formula  symmetry  case  functional  remark  (+/0) defect level above the top of the valence band [eV]
Sr2BaF6  I4/mmm, No. 139  sulfur replacing fluorine  ML-r2SCAN with HSE06 band edges  further charges may be stable  3.58
AuCeCsSe3  Cmcm, No. 63  selenium antisite on the cerium site  ML-HSE06 hybrid DFT  further charges may be stable  0.31